{"formula": "IrPt2Sn4", "sg": "R-3m", "xc": "ML-DFT (r2SCAN)", "lowest plasmon energy [eV]": 15.5}
{"formula": "Ba4CaYGe6Au8", "sg": "#69", "xc": "ML-DFT (r2SCAN)", "lowest plasmon energy [eV]": 11.5}